# Output of a DFT surrogate for known or invented materials (not first-principles results)

We ran ML-r2SCAN+D3 on GeSiTeS glass (atomic ratio Ge:Si:Te:S = 24:24:16:36) (remark: a learned potential made the glass) and found that its predicted E_g excluding tail states is 1.65 eV.
When Ta–La–Si–O glass (18.4 at.% Ta, 12.3 at.% La, 1.6 at.% Si and 67.7 at.% O) is calculated with ML-r2SCAN (remark: a learned potential made the glass), the predicted band gap (tail states included) is 3.96 eV.
When amorphous Si15Ge10Se67S8 is calculated with ML-r2SCAN+D3 (remark: a learned potential made the glass), the predicted E_g excluding tail states is 1.95 eV.
When Sr–Ge–O–N glass (22.8 at.% Sr, 18.6 at.% Ge, 55.7 at.% O and 2.9 at.% N) is calculated with ML-HSE06 (remark: a learned potential made the glass), the predicted band gap (tail states included) is 4.22 eV.
We ran ML-r2SCAN on amorphous Si-La-O (cation ratio Si:La = 91:9) (remark: a learned potential made the glass) and found that its predicted band gap (tail states included) is 4.76 eV.
When Si–Ta–O–N glass (22.7 at.% Si, 11.7 at.% Ta, 47.2 at.% O and 18.4 at.% N) is calculated with ML-r2SCAN (remark: a learned potential made the glass), the predicted band gap (tail states included) is 2.48 eV.
When AsTeSe glass (atomic ratio As:Te:Se = 67:30:3) is calculated with ML-r2SCAN+D3 (remark: a learned potential made the glass), the predicted E_g excluding tail states is 1.12 eV.
We ran ML-HSE06 on SiAsTeSe glass (atomic ratio Si:As:Te:Se = 14:34:13:39) (remark: a learned potential made the glass) and found that its predicted E_g excluding tail states is 2.09 eV.
We ran ML-r2SCAN on Si–La–Sr–O–N glass (25.8 at.% Si, 6 at.% La, 5.6 at.% Sr, 55 at.% O and 7.5 at.% N) (remark: a learned potential made the glass) and found that its predicted band gap (tail states included) is 3.74 eV.
We ran ML-r2SCAN on Sr–Si–Ta–O–N glass (20.7 at.% Sr, 15.3 at.% Si, 5.4 at.% Ta, 46.3 at.% O and 12.3 at.% N) (remark: a learned potential made the glass) and found that its predicted band gap (tail states included) is 3.19 eV.
We ran ML-HSE06 on Si29.4Y4.8O65.9 glass (remark: a learned potential made the glass) and found that its predicted band gap (tail states included) is 6.06 eV.
When SiAsSeS glass (atomic ratio Si:As:Se:S = 11:29:50:10) is calculated with ML-HSE06 (remark: a learned potential made the glass), the predicted E_g excluding tail states is 2.48 eV.
We ran ML-r2SCAN+D3 on GeS glass (atomic ratio Ge:S = 14:86) (remark: a learned potential made the glass) and found that its predicted E_g excluding tail states is 2.47 eV.
When GeSiTe glass (atomic ratio Ge:Si:Te = 10:13:77) is calculated with ML-r2SCAN+D3 (remark: a learned potential made the glass), the predicted E_g excluding tail states is 1.04 eV.
When GeSeS glass (atomic ratio Ge:Se:S = 27:51:22) is calculated with ML-HSE06 (remark: a learned potential made the glass), the predicted E_g excluding tail states is 2.56 eV.
When Si–Y–In–O–N glass (19 at.% Si, 10.3 at.% Y, 8.8 at.% In, 52.7 at.% O and 9.3 at.% N) is calculated with ML-r2SCAN (remark: a learned potential made the glass), the predicted band gap (tail states included) is 3.17 eV.
When GeSbTeS glass (atomic ratio Ge:Sb:Te:S = 27:25:33:15) is calculated with ML-HSE06 (remark: a learned potential made the glass), the predicted E_g excluding tail states is 1.36 eV.
When amorphous Al59La41 oxynitride with 38% N is calculated with ML-HSE06 (remark: a learned potential made the glass), the predicted band gap (tail states included) is 3.56 eV.
We ran ML-r2SCAN on Si–Sr–Al–O–N glass (30.7 at.% Si, 7 at.% Sr, 1.2 at.% Al, 42.8 at.% O and 18.3 at.% N) (remark: a learned potential made the glass) and found that its predicted band gap (tail states included) is 3.49 eV.
When amorphous Sb75Al16Ti9 oxide is calculated with ML-r2SCAN (remark: a learned potential made the glass), the predicted band gap (tail states included) is 2.56 eV.
We ran ML-r2SCAN+D3 on GaGeAsS glass (atomic ratio Ga:Ge:As:S = 11:31:20:38) (remark: a learned potential made the glass) and found that its predicted E_g excluding tail states is 1.54 eV.
We ran ML-r2SCAN+D3 on amorphous As41Ga12Si10Te37 (remark: a learned potential made the glass) and found that its predicted E_g excluding tail states is 1.20 eV.
We ran ML-HSE06 on Mg–Si–Sr–O–N glass (19.6 at.% Mg, 14.1 at.% Si, 11.9 at.% Sr, 43.5 at.% O and 10.9 at.% N) (remark: a learned potential made the glass) and found that its predicted band gap (tail states included) is 3.75 eV.
We ran ML-r2SCAN+D3 on GaGeTe glass (atomic ratio Ga:Ge:Te = 4:6:90) (remark: a learned potential made the glass) and found that its predicted E_g excluding tail states is 0.87 eV.
When GaSiAsSeS glass (atomic ratio Ga:Si:As:Se:S = 6:3:68:18:5) is calculated with ML-HSE06 (remark: a learned potential made the glass), the predicted E_g excluding tail states is 1.78 eV.
When SiAsSbS glass (atomic ratio Si:As:Sb:S = 4:10:5:81) is calculated with ML-r2SCAN+D3 (remark: a learned potential made the glass), the predicted E_g excluding tail states is 2.11 eV.
We ran ML-r2SCAN on amorphous Si89Y11 oxynitride with 18% N (remark: a learned potential made the glass) and found that its predicted band gap (tail states included) is 3.81 eV.
We ran ML-r2SCAN+D3 on SbS glass (atomic ratio Sb:S = 27:73) (remark: a learned potential made the glass) and found that its predicted E_g excluding tail states is 1.41 eV.
When Ge–Al–O glass (25.5 at.% Ge, 9.4 at.% Al and 65.1 at.% O) is calculated with ML-HSE06 (remark: a learned potential made the glass), the predicted band gap (tail states included) is 4.71 eV.
We ran ML-HSE06 on Al–Mg–O glass (31.6 at.% Al, 10.5 at.% Mg and 57.9 at.% O) (remark: a learned potential made the glass) and found that its predicted band gap (tail states included) is 4.95 eV.
We ran ML-HSE06 on AsSbTe glass (atomic ratio As:Sb:Te = 6:23:71) (remark: a learned potential made the glass) and found that its predicted E_g excluding tail states is 1.11 eV.
When amorphous Si92Sc8 oxynitride with 10% N is calculated with ML-HSE06 (remark: a learned potential made the glass), the predicted band gap (tail states included) is 4.98 eV.